| Compound | Symmetry | Functional | Estimated bandgap energy [eV] |
|---|---|---|---|
| Ag2Al2Te3S | C2 | ML-GW (G0W0 from r2SCAN) | 2.4 |
| Ga7V3O18 | P-1 | ML-HSE | 4.2 |
| Tl3BiF6 | P21/c | ML-HSEsol | 4.1 |
| ordered Ge0.8Sn0.2O2 | Pc | ML-DD-r2SCANH with spin-orbit coupling | 4.7 |
| Y2NiPdO6 | P21/c | ML-HSE | 2.9 |
| Ga2GeSe6 | C2/c | ML-HSE | 2.1 |
| Y4InC2Bi | P-6m2 | ML-HSE | 0.0 |
| Sr2Ca7PtAu24 | P31m | ML-HSE | 0.0 |
| Ba4P2Te | Cmcm | ML-HSE | 1.2 |
| S8Bi5Sb | I-4 | ML-HSE | 0.0 |
| CsLi2Sr4Si2F3 | R-3m | ML-HSEsol | 0.7 |
| C10H10PaN2O4 | P-1 | ML-HSE | 4.0 |
| KRb6Na2Ca3Br5Cl10 | I41/a | ML-HSE | 6.1 |
| Mn2MgS6 | P-31m | ML-HSE | 0.0 |
| Al6Sb4Te3 | Imm2 | ML-HSE | 1.6 |
| Y3BiB2O9 | Cm | ML-HSEsol | 4.7 |
| Sr2WO4 | Pnma | ML-HSE | 1.3 |
| InGaSnF6 | P63cm | ML-HSE | 4.4 |
| BeHfN2 | P-1 | ML-HSE | 2.8 |
| HfSnF6 | Fm-3m | ML-HSE | 5.7 |
| Ba2As | P4/nmm | ML-HSE | 0.0 |
| Lu2Ti3Ga2Se12 | I4/mmm | ML-DD-RSH-CAM with spin-orbit coupling | 0.8 |
| NaSr2RuO6 | P21/c | ML-HSE | 1.0 |
| Cs2HgSnTe4 | C2/c | ML-HSE | 1.2 |